# Surrogate-model predictions for materials that may not exist (not first-principles results)

Crystal & Symmetry & Theory & Result \\
\hline
AuCsBi6 & I41 & ML-r²SCAN+rVV10 & absorption cross section per unit volume of a small sphere in water from 400 to 700 nm 14.6 μm²/μm³ \\
rhombohedral calcium orthosilicate (Ca$_2$SiO$_4$) & R-3, no. 148 & ML-r²SCAN & average phonon frequency 411 cm^-1 \\
SrB2C2 & P4/mbm & ML-r²SCAN & product of bulk resistivity and mean free path (ρ$_{0λ}$) along the optimal axis 142 ×10⁻¹⁶ Ω m² \\
monoclinic Ti$_2$Rh$_3$Cu$_4$ & C2/m, no. 12 & ML-r²SCAN & reflectance at 450 nm 59.9 % \\